Ca4Te3S [P4/mmm] was studied in ML-r²SCAN, where its clamped-ion permittivity ε∞ computed with the r2SCAN functional equals 5.59.

Within ML-r²SCAN, Ti4BiSr2KO12 [Pmm2, orthorhombic] is found to have an optical dielectric constant of 5.38.

Within ML-r2SCAN+U and HSE06, ScFe3Sr6O12 [C2, monoclinic] is found to have an optical dielectric constant of 3.98.

Within ML-HSE06, BaSr2Bi2WO9 [C2/c] is found to have an optical dielectric constant of 4.63.

WNb5K5O18 [P1, triclinic] was studied in ML-r2SCANh, where its optical dielectric constant equals 4.36.

Re3Hg2Se4Br5 [P-1] was studied in ML-r²SCAN, where its clamped-ion permittivity ε∞ computed with the r2SCAN functional equals 6.55.

AlCdCuSe3 [Cm, monoclinic] was studied in ML-HSE06, where its optical dielectric constant equals 6.25.

Sn3Se2SO12 [P1, triclinic] was studied in ML-HSE06, on the structure from r2SCAN, where its HSE06 electronic dielectric constant equals 3.30.

Within ML-r2SCAN and r2SCAN+rVV10, Sr3Ca3Al2P6 [P-1] is found to have an optical dielectric constant of 7.21.

MnCsBr3 [Pnma, orthorhombic] was studied in ML-r2SCAN+U+rVV10 and PBEsol+U, where its optical dielectric constant equals 3.62.

BaNbO6As [P2_1/c, monoclinic] was studied in ML-r²SCAN, where its clamped-ion permittivity ε∞ computed with the r2SCAN functional equals 3.56.

Within ML-r²SCAN, WZr2Na6O10 [P-3m1, trigonal] is found to have an optical dielectric constant of 3.34.

Within ML-r²SCAN, Bi2BaF8 [I-4, tetragonal] is found to have a clamped-ion permittivity ε∞ computed with the r2SCAN functional of 3.04.

Within ML-HSE06, Mn5Sr2Ba7O20 [R-3m, rhombohedral] is found to have an optical dielectric constant of 4.19.

SnCdAs2 [I-42d, tetragonal] was studied in ML-HSEsol, where its optical dielectric constant equals 12.9.

GaInSeS2 [Cc, monoclinic] was studied in ML-r²SCAN, where its clamped-ion permittivity ε∞ computed with the r2SCAN functional equals 5.94.

Within ML-HSE06, AlAcSr2O5 [I4/mcm, tetragonal] is found to have an optical dielectric constant of 3.52.

Within ML-r2SCAN+U and HSE06, MoF3 [R-3c, rhombohedral] is found to have an optical dielectric constant of 2.60.

Within ML-r²SCAN, SrNa4Si3O9 [R32, rhombohedral] is found to have an optical dielectric constant of 2.44.

Within ML-HSE06, AuLa4NaO8 [Cm, monoclinic] is found to have an optical dielectric constant of 4.12.

TlAc(SeO3)2 [R-3] was studied in ML-r²SCAN, where its clamped-ion permittivity ε∞ computed with the r2SCAN functional equals 3.53.

LiTi2As3O12 [R-3c, rhombohedral] was studied in ML-r²SCAN, where its optical dielectric constant equals 3.79.

Within ML-r2SCAN+U and HSE06, V4Mn3Ni3O16 [C222_1, orthorhombic] is found to have an optical dielectric constant of 4.66.

Cu2ZnHfTe4 [I-4] was studied in ML-r2SCANh, where its optical dielectric constant equals 8.7.

Hf4SrO9 [P3m1, trigonal] was studied in ML-r²SCAN, where its optical dielectric constant equals 4.29.

InAgSiSe4 [I-4, tetragonal] was studied in ML-r²SCAN, where its clamped-ion permittivity ε∞ computed with the r2SCAN functional equals 6.73.

Bi3AsS6 [R3m, rhombohedral] was studied in ML-r²SCAN, where its optical dielectric constant equals 13.5.

Within ML-r2SCAN and HSE06, Cd2Ca3O5 [Pm, monoclinic] is found to have an optical dielectric constant of 3.87.

Within ML-HSE06, LaVF6 [Fm-3m] is found to have an optical dielectric constant of 2.02.

Ca3MgSi2Ge3O14 [P42/mnm] was studied in ML-HSE06, where its optical dielectric constant equals 2.93.

Within ML-HSE06, VCu2Ba2F12 [P-1, triclinic] is found to have an optical dielectric constant of 2.56.

Within ML-r2SCAN+U and HSE06, MoGd2CaO6 [P2_1/c, monoclinic] is found to have an optical dielectric constant of 4.44.